Estimates, from a fitted model

compound | ML-estimated direct energy gap [eV]
Fe1.9Al0.1O3 (R-3c) = 2.2
TlAgGeSe3 = 1.5
potassium germanium bromide (KGeBr3) (Pna21) = 2.9
Ag2Ba3Se8Sn2 = 1.8
CoCuNaS3 = 1.1
AlGa2S4 (P4/nnc) = 3.5
InO28Pr8Sn6Ta = 5.0
Sn0.8In0.2S = 1.5